SrSc2Si3O10 (space group P21/m), Sc on Sr's site by ML-r2SCAN with HSE06 band edges (remark: further charges may be stable) → transition level above valence band (+1/0) 5.0 eV
ZnBa2Se3 (space group Pnma), Se vacancy by ML-r2SCAN with HSE06 band edges (remark: further charges may be stable) → transition level above valence band (+1/0) 1.6 eV
ordered Ga0.5Al0.5Sb (space group R3m), Sb on the Al site by ML-HSE06 (remark: further charges may be stable) → transition level above valence band (+1/0) 0.9 eV
Mg2BrCl3 (space group R-3m), Al on Mg's site by ML-DD-RSH-CAM (remark: further charges may be stable) → transition level above valence band (+1/0) 6.2 eV
BeCu2SiS4 (space group I-42m), Cr atom occupying a Cu lattice site by ML-r2SCAN with HSE06 band edges (remark: further charges may be stable) → transition level above valence band (+1/0) 0.9 eV
ordered MgTe0.5Se0.5 (space group I-42d), F atom occupying a Se lattice site by ML-r2SCAN+rVV10 with HSE06 band edges (remark: further charges may be stable) → transition level above valence band (+1/0) 2.4 eV
NaTi2N3 (space group I4/mmm), N vacancy by ML-r2SCAN with HSE06 band edges (remark: further charges may be stable) → transition level above valence band (+1/0) 1.7 eV
ZnCaSrP2 (space group Cmc21), La atom occupying a Sr lattice site by ML-DD-RSH-CAM (remark: further charges may be stable) → transition level above valence band (+1/0) 1.1 eV
magnesium pyroborate (space group P-1), N atom occupying an O lattice site by ML-r2SCAN with HSE06 band edges (remark: further charges may be stable) → transition level above valence band (+1/0) 0.3 eV
sodalite-type Mg4P6N12S, Br atom occupying a S lattice site by ML-r2SCAN with HSE06 band edges (remark: further charges may be stable) → transition level above valence band (+1/0) 4.3 eV
SnZnTeO6 (space group P42nm), F atom occupying an O lattice site by ML-HSE06 (remark: further charges may be stable) → transition level above valence band (+1/0) 2.7 eV
Mn3BaS4 (space group P21/m), S vacancy by ML-DD-RSH-CAM (remark: further charges may be stable) → transition level above valence band (+1/0) 1.8 eV